Surrogate-model predictions

| Formula | Theory | Remark | Work of separation [J/m2] |
|---|---|---|---|
| cubic scandium fluoride (110) covered by cubic germanium (100) | ML-r²SCAN+rVV10 | - | 0.5 |
| cubic strontium titanate (110) covered by tetragonal molybdenum dioxide (101) | ML-r²SCAN+rVV10 | this method failed a lab check: work of separation | 1.3 |
| tetragonal iron platinum (001) covered by L21 Co2FeAl (100) | ML-r²SCAN+rVV10 | - | 5.9 |
| L21 Co2MnAl (110) covered by hexagonal niobium disilicide (10-10) | ML-r²SCAN+rVV10 | - | 3.6 |
| orthorhombic vanadium monoboride (010) covered by fcc copper (100) | ML-r²SCAN+rVV10 | - | 3.6 |
| P63/mmc Hf(10-11) on I4/mcm Cr5B3(101) | ML-r²SCAN+rVV10 | - | 5.3 |
| Pm-3m ErMg(111) on Fm-3m Cu(111) | ML-r²SCAN+rVV10 | - | 2.8 |
| P4/mmm CoPt(100) on Pnma CaTiO3(001) | ML-r²SCAN+rVV10 | this method failed a lab check: work of separation | 1.7 |
| cubic thallium hexachloroplatinate (100) covered by cubic rubidium hydride (100) | ML-r²SCAN+rVV10 | - | 0.4 |
| orthorhombic Ag2BaSnSe4 (010) covered by fcc platinum (100) | ML-r²SCAN+rVV10 | this method failed a lab check: work of separation | 2.1 |
| fcc lead (111) covered by hexagonal nickel nitride (0001) | ML-r²SCAN+rVV10 | - | 2.6 |
| monoclinic strontium pyroborate (001) covered by β-Mg2Si (110) | ML-r²SCAN+rVV10 | - | 0.9 |
| calcium (001) deposited on Ta-terminated tungsten carbide-structured tantalum nitride (0001) | ML-r²SCAN+rVV10 | this method has passed no lab check, and failed one on pairs that react | 2.5 |
| α-Al (110) covered by rutile iridium oxide (100) | ML-r²SCAN+rVV10 | - | 4.5 |
| P63/mmc GaSe(0001) on F-43m CdTe(110) | ML-r²SCAN+rVV10 | - | 0.2 |
| aluminum (001) deposited on dimolybdenum carbide (111) | ML-r²SCAN+rVV10 | this method has passed no lab check, and failed one on pairs that react | 3.5 |
| titanium disilicide (010) (Cmcm) covered by bcc vanadium (111) | ML-r²SCAN+rVV10 | - | 5.1 |
| tetragonal barium titanate (100) covered by cubic gallium arsenide (110) | ML-r²SCAN+rVV10 | - | 0.5 |
| fcc gold (100) covered by orthorhombic Ti6Ge5 (110) | ML-r²SCAN+rVV10 | - | 2.9 |
| B2 VTc (111) covered by bcc vanadium (100) | ML-r²SCAN+rVV10 | - | 5.9 |
| cubic indium antimonide (100) covered by β-BeO2H2 (001) | ML-r²SCAN+rVV10 | - | 0.5 |
| Fm-3m PbS(100) on I4/mmm Na4OI2(001) | ML-r²SCAN+rVV10 | - | 0.2 |
| ε-ZnO2H2 (001) covered by cubic antiperovskite Ca3PN (110) | ML-r²SCAN+rVV10 | - | 1 |
| cubic ScPtSb (110) covered by tetragonal gold(I) iodide (001) | ML-r²SCAN+rVV10 | - | 0.7 |